Estimates, from a fitted model

# ML-estimated hardness [GPa]; ML-estimated formation enthalpy per atom [eV/atom]; ML-estimated highest phonon frequency [cm-1]
Er₁₂Se₀.₅S₀.₅ 1.14 -0.36 190
Ti₂.₄Cr₀.₆ 3.53 0.02 280
Ti0.22Al0.78N (space group P63mc) 19.0 -1.6 790
V0.3Ti0.7C 32.3 -0.8 700
SrZrTe₃ 1.70 -1.4 210
Cr₂.₉₁Mn₀.₀₉B₂ (space group P4/mbm) 16.2 -0.38 750
Ta₀.₉₄W₀.₀₆C 18.3 -0.70 630
BaMg₃ 1.67 -0.08 240
BiPt₂SbZr₂ 4.99 -0.9 220
HoSPO3 6.5 -2.9 1000
Ca₀.₉₃₁Mg₂.₀₆₁Al₀.₀₀₇₂Pt₀.₀₀₀₈ (space group P6₃/mmc) 2.00 -0.12 270
Mo₁.₂₁Ag₁.₇₉ 2.26 0.25 240
Ir₄B₃ 12.2 -0.21 660
MnZrHfNbTi 5.2 -0.14 280
Cr₂InCl₂ 1.84 -0.79 340
LuTaB₄ 21.9 -0.9 850
Co₀.₉₆Fe₀.₀₀₇₅Hg₀.₀₀₇₅Ni₀.₀₂₉SbS₀.₉₉₆ (space group Pbca) 9.7 -0.41 380
Al(FeTe)₂ 2.60 -0.30 370
Ti₁.₂₉Al₀.₇₁ 6.0 -0.32 360
Ga0.67Co0.33Pt 4.40 -0.53 240
RuBi 2.71 0.17 200
CaZr₄Cu₃O₁₂ 11.4 -2.9 740
OSb₀.₇Bi₀.₃Te (space group P2₁3) 1.73 -0.77 490
Ta₀.₃₁Nb₀.₆₉C 16.5 -0.74 620
RbMg₂Lu₄LiSe₉ 2.81 -1.8 290
BaCaCeSi2 3.50 -0.62 310
Cs₀.₂Ta₁.₈H₀.₉₄ 7.0 -0.11 1100
Pr2Ca2O7 6.6 -3.2 630
RbYO₄ 2.78 -2.1 870
Mo₃B₂ 21.8 -0.42 630
AlCuTeO 4.07 -1.3 630
GdCoC (space group P42/mmc) 7.0 -0.36 790